Predictions of a model fitted to DFT.

Zn4AlPSe4 in No. 82 by ML-DD-r2SCANH with spin-orbit coupling → excess of the least direct gap over the band gap by DD-r2SCANH 0.000 eV
Fr3Cs12K8RbAs8 in Pm by ML-DD-r2SCANH with spin-orbit coupling → excess of the least direct gap over the band gap by DD-r2SCANH 0.046 eV
In8Te12S3 in C2/c by ML-DD-r2SCANH with spin-orbit coupling → excess of the least direct gap over the band gap by DD-r2SCANH 0.052 eV
Ca3SnSe4 in Pmmm by ML-DD-r2SCANH with spin-orbit coupling → excess of the least direct gap over the band gap by DD-r2SCANH 0.007 eV
Cs2CuNbS4 in P-3 by ML-DD-r2SCANH with spin-orbit coupling → excess of the least direct gap over the band gap by DD-r2SCANH 0.119 eV
CsNa2Dy3H8F20 in Pm by ML-DD-r2SCANH with spin-orbit coupling (remark: 4f levels left out) → excess of the least direct gap over the band gap by DD-r2SCANH 0.001 eV
intermetallic FeGa2Al in No. 84 by ML-DD-r2SCANH with spin-orbit coupling → excess of the least direct gap over the band gap by DD-r2SCANH 0.332 eV
K2MgZnF6 (potassium magnesium zinc fluoride) in No. 123 by ML-DD-r2SCANH with spin-orbit coupling → excess of the least direct gap over the band gap by DD-r2SCANH 0.717 eV
ZnAl2SnP4 in I-42m by ML-DD-r2SCANH → excess of the least direct gap over the band gap by DD-r2SCANH 0.128 eV
K2NaAlP2 (potassium sodium aluminum phosphide) in No. 14 by ML-DD-r2SCANH with spin-orbit coupling → excess of the least direct gap over the band gap by DD-r2SCANH 0.027 eV
Mg4ZnTe5 (magnesium zinc telluride) in No. 82 by ML-DD-r2SCANH with spin-orbit coupling → excess of the least direct gap over the band gap by DD-r2SCANH 0.001 eV
CsSi3As3 in No. 62 by ML-DD-r2SCANH with spin-orbit coupling → excess of the least direct gap over the band gap by DD-r2SCANH 0.036 eV
tungsten dinitride (WN2) in No. 187 by ML-DD-r2SCANH with spin-orbit coupling → excess of the least direct gap over the band gap by DD-r2SCANH 0.299 eV
CaZn2Se3 (calcium zinc selenide) in No. 44 by ML-DD-r2SCANH with spin-orbit coupling → excess of the least direct gap over the band gap by DD-r2SCANH 0.005 eV
SrMg2As2 in P-3m1 by ML-DD-r2SCANH with spin-orbit coupling → excess of the least direct gap over the band gap by DD-r2SCANH 0.514 eV
Ta3Nb2Cd8GeN15 in C2 by ML-DD-r2SCANH with spin-orbit coupling → excess of the least direct gap over the band gap by DD-r2SCANH 0.194 eV